Surrogate-model predictions

A defect pair of an interstitial manganese atom and an interstitial lithium atom in 4H-silicon carbide was studied in ML-predicted DFT-HSE06, where its E_bind (Li_i (q = +1) + Mn_i (q = -1) → (Li_i–Mn_i) (q = 0), energy cost of separating the pair) equals 1.28 eV.
C on Hf's site next to Si on O's site in HfO2 (Pca21) was studied in ML-estimated DFT-HSE06, where its E_bind (C_Hf (q = 0) + Si_O (q = +2) → (C_Hf–Si_O) (q = +2), energy cost of separating the pair) equals 4.33 eV.
Within ML-estimated DFT-HSE06, a defect pair of an iron substitutional on aluminum and a beryllium substitutional on aluminum in alpha-aluminum oxide is found to have an E_bind (neutral pair from neutral constituents, energy cost of separating the pair) of 0.75 eV.
A defect pair of an interstitial hydrogen atom and phosphorus on a lattice site in c-silicon was studied in ML-predicted DFT-HSE06, where its E_bind (neutral pair from neutral constituents, energy cost of separating the pair) equals 1.45 eV.